Calculated results with some random noise added

wurtzite GaN, Sc replacing a Ga atom next to the Ga vacancy by approximate HSE06 (remark: Sc_Ga–v_Ga can rearrange into a lower defect) => complex binding energy for total charge -1 0.28 eV
α-Al2O3, C_O-Ge_Al pair by approximate HSE06 (remark: C_O–Ge_Al(+4) may not be converged; the host may rearrange around C_O–Ge_Al(+4)) => binding energy (positive if they attract) (C_O(+3) + Ge_Al(+1) → C_O–Ge_Al(+4)) -1.17 eV
monoclinic ZrO2, hafnium substituting for zirconium paired with substitutional silicon on the zirconium sublattice by approximate HSE06 => complex binding energy for total charge -1 -0.32 eV
w-AlN, Mg on Al's site next to S on N's site by approximate HSE06 => neutral complex dissociation energy 5.91 eV
wurtzite ZnO in P63mc, Cu on Zn's site next to Ga on Zn's site by approximate HSE06 => fixed-charge binding energy for Cu_Zn(0) + Ga_Zn(+1) → Cu_Zn–Ga_Zn(+1) -0.07 eV
c-Si, Al at a Si site next to Pt substituting for Si by approximate HSE06 => binding energy (positive if they attract) (Al_Si(-1) + Pt_Si(+1) → Al_Si–Pt_Si(0)) 1.09 eV
monoclinic HfO2, La on Hf's site next to interstitial F by approximate HSE06 (remark: the host may rearrange around La_Hf–F_i(0); the host may rearrange around F_i(0); F_i can rearrange into a lower defect) => binding energy of the neutral pair 2.15 eV
4H-SiC in P63mc, complex of the Si-on-C substitution and Si on the C sublattice at nearest-neighbour separation by approximate HSE06 => binding energy (positive if they attract) (between neutral defects) 0.66 eV
alpha-quartz SiO2 in P3221, C on O's site next to interstitial K by approximate HSE06 (remark: C_O–K_i(+3) may not be converged; the host may rearrange around C_O–K_i(+3)) => binding energy (positive if they attract) (C_O(+2) + K_i(+1) → C_O–K_i(+3)) -0.48 eV
2H-WS2 in P63/mmc, nearest-neighbor pair of a Mo_W substitution and Cl at a S site by approximate HSE06 => fixed-charge binding energy (q = 0) -0.03 eV
beta-Ga2O3 in C2/m, N at an O site beside In replacing a Ga atom by approximate HSE06 => binding energy (positive if they attract) (Fermi level at the conduction band's bottom) -0.16 eV
rutile SnO2 in P42/mnm, Zn substituting for Sn paired with Zn replacing a Sn atom by approximate HSE06 (remark: the host may rearrange around Zn_Sn–Zn_Sn(-1)) => binding energy of the pair in charge state -1 1.37 eV